Estimated by a model fitted to DFT

Formula; Theory; Remark; Work of separation [J/m^2]
cubic CaO(100)/cubic Li2Te(111) stack; surrogate r2SCAN+rVV10; -; 0.6
α-W(110)/cubic NaCl(110) stack; surrogate r2SCAN+rVV10; this method failed a lab check: work of separation; 0.6
P-6m2 TaN(11-20) on C2/m TaSb2(001); surrogate r2SCAN+rVV10; -; 4.2
Pmmn RuB2(100) on R-3c Al2O3(0001); surrogate r2SCAN+rVV10; this method failed a lab check: work of separation; 1.4
cubic ScSe(100)/cubic Laves phase YRh2(100) stack; surrogate r2SCAN+rVV10; -; 2.2
monoclinic InNbO4(010)/HfO2(001) [Pbca] stack; surrogate r2SCAN+rVV10; -; 2.4
tetragonal Mo2N(001)/sulvanite-type Cu3TaTe4(100) stack; surrogate r2SCAN+rVV10; this method failed a lab check: work of separation; 1.4
P312 SrGeTeO6(0001) on Pnma GdAlO3(110); surrogate r2SCAN+rVV10; -; 1.9
hexagonal TaB2(10-12)/rhombohedral Y2C(0001) stack; surrogate r2SCAN+rVV10; -; 3
tetragonal BaNb4O6(100)/hexagonal MgB2(10-10) stack; surrogate r2SCAN+rVV10; -; 3.8
monoclinic Cu6Sn5(100)/M-LiTa3O8(110) stack; surrogate r2SCAN+rVV10; this method failed a lab check: work of separation; 0.7
tetragonal BaNb4O6(001)/cubic C(111) stack; surrogate r2SCAN+rVV10; this method failed a lab check: work of separation; 3.1
Im-3m Ta(110) on Fm-3m CdO(100); surrogate r2SCAN+rVV10; this method failed a lab check: work of separation; 3.8
cubic CoAl(111)/1T-PtTe2(0001) stack; surrogate r2SCAN+rVV10; -; 2.7
P-3m1 CaMg2As2(0001) on R-3m YOF(0001); surrogate r2SCAN+rVV10; -; 0.5
hexagonal Nb3Se4(10-10)/hexagonal AuSn(10-11) stack; surrogate r2SCAN+rVV10; -; 1.2